The following values are all machine-learning estimates of the named functional's results, rather than calculations or measurements. Some random noise has been added.

The entry for a single S interstitial as a nearest neighbour of interstitial Ti in silicon records the ML-HSE06 binding energy (cost of moving the two defects far apart, all species neutral) as 0.9 eV.
For germanium containing an interstitial N atom and a single Mn interstitial as nearest neighbours, the pair binding energy (energy of the isolated neutral defects minus that of the neutral pair) expected from ML-HSE06 is 2.2 eV.
The short answer is that the ML-HSE06 stepwise interstitial binding energy for the defect in Si (Fd-3m) made by adding a single H interstitial to the P4V cluster (remark: all defects neutral) is 1.8 eV.
This section concerns a single Ru interstitial in the first coordination shell of F substituting for Si in SiGe (F-43m), whose pair stabilization energy (energy saved by combining two neutral defects into a neutral complex) in ML-HSE06 is about 2.4 eV.
What does ML-HSE06 give for the total complex binding energy (summed formation energies of the neutral constituents minus that of the neutral cluster) of a vacancy decorated with one Ga and two P on adjacent substitutional sites in silicon? 4.80 eV.
In the case of the complex formed when interstitial F joins a single SeV defect in Si (Fd-3m) (remark: all defects neutral), the interstitial-to-cluster binding energy from ML-HSE06 is about 2.7 eV.
Estimated binding energy (neutral pair relative to its separate neutral parts, positive if bound) for one Ga atom in place of a host Si atom immediately neighbouring the Zn-on-Si substitution in SiGe (ML-HSE06): 0.8 eV.
ML-HSE06 predicts the binding energy (energy released when two neutral defects form a neutral pair) for one Ni atom in place of a host Si atom next to Co on the Ge sublattice in SiGe, ordered as zinc blende (the real alloy is random) to be 0.2 eV.
For the binding energy (neutral pair relative to its separate neutral parts, positive if bound) of the nearest-neighbour configuration of the Nb interstitial and Ag substituting for Ge in SiGe, ordered as zinc blende (the real alloy is random), ML-HSE06 yields 1.84 eV.
The pair binding strength (energy by which the neutral pair lies below its separate neutral constituents) for germanium containing Zr at an interstitial site and the Pt-on-Ge substitution as nearest neighbours, according to ML-HSE06, is 2.3 eV.
Going by ML-HSE06, the pair dissociation energy (energy needed to split the neutral pair into isolated neutral defects) for the nearest-neighbour pair of the Zr_i defect and the Cr_Ge substitutional defect in Ge should be about 1.8 eV.
[ML-HSE06] The interstitial binding energy (relative to the existing neutral cluster and a distant neutral interstitial, positive if bound) for an interstitial Na atom added to a cluster of three S substituted next to a vacancy in Ge is 2.77 eV.
This section concerns silicon containing the Na_i defect attached to a vacancy whose nearest neighbours include three N, whose trap binding energy (last interstitial only, all species neutral, positive if trapped) in ML-HSE06 is about 3.82 eV.
Within ML-HSE06, the capture energy (drop in energy on adding one neutral interstitial to the neutral cluster) for the defect in germanium made by adding interstitial Al to a vacancy decorated with one P on adjacent substitutional sites comes to 5.28 eV.
Note that the ML-HSE06 binding energy for one O atom in an interstitial position next to a single Y atom replacing Ge in germanium (remark: all defects neutral) is about 1.3 eV.
For the TeSe3V cluster in Ge, the ML-HSE06 total binding energy (energy released on assembling the neutral cluster from isolated neutral defects) is about 8.8 eV.
